A fitted model's guesses for real and hypothetical materials (not simulated directly)

- WPb<sub>2</sub>O<sub>6</sub>(201) surface [C2/m]: ML-r²SCAN+rVV10 ionization energy 6.7 eV
- Tb<sub>2</sub>Sn<sub>2</sub>O<sub>7</sub> (terbium stannate) [P4<sub>1</sub>2<sub>1</sub>2], (001) facet: ML-r2SCAN (remark: 4f levels left out) ionization energy 5.6 eV
- K<sub>2</sub>SiTi<sub>2</sub>O<sub>7</sub>(100) surface [Cmc2<sub>1</sub>]: ML-r2SCAN ionization energy 4.2 eV
- WRu<sub>2</sub>O<sub>6</sub>(11-21) surface [P321]: ML-r²SCAN+U+rVV10 ionization energy 5.6 eV
- YSi<sub>2</sub>N<sub>3</sub>(010) surface [Cmcm]: ML-r2SCAN ionization energy 3.9 eV
- Ca<sub>3</sub>Te<sub>2</sub>S(10-11) surface [P-3m1]: ML-r²SCAN+rVV10 ionization energy 4.7 eV
- SrSc<sub>2</sub>O<sub>4</sub> (strontium scandate) [Cmce], (112) facet: ML-r2SCAN ionization energy 5.1 eV
- CaBaF<sub>4</sub>(010) surface [Cmc2<sub>1</sub>]: ML-r²SCAN+rVV10 ionization energy 8.3 eV
- Mg<sub>7</sub>Ba<sub>28</sub>BTe<sub>35</sub>S(210) surface [P-1]: ML-r²SCAN+rVV10 ionization energy 3.6 eV
- ZrSmF<sub>7</sub>(30-2) surface [P2<sub>1</sub>/c]: ML-r2SCAN (remark: 4f levels left out) ionization energy 9.6 eV
- Au<sub>3</sub>Rb<sub>4</sub>Br(01-18) surface [R-3m]: ML-r²SCAN+D4 ionization energy 3.9 eV
- SrO (strontia) [R-3m], (10-110) facet: ML-r²SCAN+rVV10 ionization energy 3.6 eV
- Sn<sub>5</sub>Au<sub>3</sub>P<sub>6</sub>(100) surface [I-43m]: ML-r²SCAN+rVV10 ionization energy 4.9 eV
- TiPd<sub>3</sub>O<sub>8</sub>(0001) surface [R-3m]: ML-r2SCAN ionization energy 7.4 eV
- CaGa<sub>2</sub>O<sub>4</sub> (calcium gallate) [Pnma], (100) facet: ML-r²SCAN+rVV10 ionization energy 4.4 eV
- AlSb (aluminum antimonide) [P6<sub>3</sub>mc], (10-10) facet: ML-r2SCAN ionization energy 5.1 eV
- Li9ZnGa2Ag3S10 [Ibam], (100) surface: ML-r²SCAN+rVV10 ionization energy 5.3 eV
- Mo<sub>4</sub>Cu<sub>2</sub>ZnMn<sub>2</sub>O<sub>15</sub>(112) surface [P-1]: ML-r2SCAN ionization energy 5.4 eV
- CdNiO<sub>2</sub>(0001) surface [R-3m]: ML-r2SCAN ionization energy 4.6 eV
- BiCo3O8 [P-1], (01-2) surface: ML-r2SCAN ionization energy 6.2 eV
- YTaO<sub>4</sub> (yttrium tantalate) [C2/m], (11-2) facet: ML-r2SCAN ionization energy 6.6 eV
- ZnHoAsO(001) surface [P4/nmm]: ML-r2SCAN (remark: 4f levels left out) ionization energy 4.8 eV
- MoGdSrKS<sub>6</sub>(110) surface [Pna2<sub>1</sub>]: ML-r2SCAN ionization energy 5.3 eV
- YbNbO<sub>4</sub> (ytterbium niobate) [P1], (012) facet: ML-r2SCAN ionization energy 6.9 eV